A fitted model's guesses for known or invented materials:

We ran ML-DFT-r2SCAN on MgFeIr9 (P63/mmc) and found that its log moment slope with log volume is 1.00. When PtMo2Zr4 (I4/mmm) is calculated with ML-DFT-r2SCAN, the rms Fermi velocity is 4.00 ×10⁵ m/s. We ran ML-r2SCAN+rVV10 shifted to the HSE06 gap on Ag3TaSe3S (R3m) and found that its refractive index at 589 nm (along c) is 2.52. When melt-quenched amorphous Sc0.53Hf0.34Al0.13O0.67N0.67 is calculated with ML-r2SCAN+rVV10 (remark: a learned potential made the glass), the mean bond length is 2.102 Å. When RaTm2O4 (Cmcm) is calculated with ML-DFT-r2SCAN (remark: 4f levels left out), the gap slope with pressure is -11 meV/GPa. When Y2Ru5B (Cm) is calculated with ML-DFT-r2SCAN, the states at Fermi level is 0.72 per eV per atom. When Zr6Fe2SeO6 (Amm2) is calculated with ML-DFT-r2SCAN, the permittivity at 633 nm (ε2) is 12.6. We ran ML-DFT-r2SCAN on FrPO(OH)4 (P-1) and found that its predicted least direct gap with spin-orbit coupling is 5.45 eV.